Calculated results with some random noise added

formula & space group & case & method & binding energy (positive if they attract) (Fermi level at the conduction band's bottom) [eV] \\
\hline
wurtzite GaN & P63mc & Be on Ga's site next to Mg on Ga's site & approximate HSE06 & -0.2 \\